Estimates from a network trained on simulations for possibly hypothetical materials:

VNOF$_6$ (P-1), (03-1) slab
functional: ML-r2SCAN
surface energy: 0.12 J/m²

ordered Sb$_2$Te$_{0.5}$Se$_{2.5}$ (Pmn2$_1$), (010) slab
functional: ML-r²SCAN+D4
surface energy: 0.18 J/m²

CuMoMn$_2$O$_6$ (Cmcm), (130) slab, from the bulk band edges
functional: ML-r²SCAN+U
ionization potential: 5.67 eV

ScAl2CrF12 (P21)
functional: ML-r²SCAN+U
formation energy: -3.76 eV per atom

amorphous K33S30Sn23Te14
functional: ML-r²SCAN+rVV10
remark: a learned potential made the glass
Young's modulus: 21.7 GPa

Ir4MgZn4 (I4/mmm)
functional: ML-r2SCAN
plasma frequency: 4.53 eV

a-P$_{0.59}$Bi$_{0.41}$O$_{2.09}$
functional: ML-r²SCAN+rVV10
remark: a learned potential made the glass
Young's modulus: 49.5 GPa

Bi$_2$Te$_3$ (C2/m), F-on-Te substitution, at the chemical potential limit most favorable to the defect
functional: ML-r²SCAN+rVV10 with HSE06 band edges
remark: further charges may be stable
formation energy with Fermi level in mid gap: 0.73 eV

junction between In$_{0.1875}$Al$_{0.0625}$Ga$_{0.75}$As and Ga$_{0.3125}$Al$_{0.6875}$Sb, pseudomorphic on AlAs$_{0.55}$Sb$_{0.45}$(001)
functional: ML-HSE06 with spin–orbit coupling
remark: this method failed a lab check
hole barrier from the first layer into the second: -0.48 eV

interface between NiAl (110) and rutile-type OsO$_2$ (110)
functional: ML-r²SCAN+rVV10
remark: this method failed a lab check
work of separation: 2.54 J/m²

MnCa$_{23}$Si$_4$O$_{32}$ (P-1)
functional: ML-r²SCANh
electronic permittivity: 3.09

cubic CaS (100) grown on cubic ZnS (111)A
functional: ML-r²SCAN+rVV10 with HSE06 band edges
valence offset (film less substrate): -0.32 eV

AlTa$_2$Ti$_2$C$_3$ MAX phase, (10-10) slab
functional: ML-r2SCAN
surface energy: 2.25 J/m²

interface between CoAl (110) and Ca-terminated orthorhombic perovskite-type CaZrO$_3$ (010)
functional: ML-r²SCAN+rVV10
remark: this method failed a lab check
work of separation: 1.22 J/m²

1L-PtSe$_2$/AuIn$_2$ (111) interface
functional: ML-r²SCAN+rVV10 with HSE06 band edges
remark: this method failed a lab check
electron barrier: 0.75 eV

CuNi3O4 (P4122)
functional: ML-r²SCAN+U
mean electron effective mass: 3.8 electron masses